Rough figures, taken from calculations and perturbed at random

compound & symmetry & system & theory & result \\
\hline
monoclinic HfO$_{2}$ & P2$_{1}$/c & Lu–Ti defect pair ($\mathrm{Lu_{Hf}}$–$\mathrm{Ti_{Hf}}$) & approximate DFT-HSE06 & E$_{bind}$ (energy released on pairing) for $\mathrm{Lu_{Hf}}$′ + $\mathrm{Ti_{Hf}}$′′ → ($\mathrm{Lu_{Hf}}$-$\mathrm{Ti_{Hf}}$)′′′ -0.31 eV \\
wurtzite AlN & P6$_{3}$mc & O–Ti defect pair ($\mathrm{O_{N}}$–$\mathrm{Ti_{Al}}$) & approximate DFT-HSE06 & E$_{bind}$ (energy released on pairing) for Fermi level in the middle of the gap -0.54 eV \\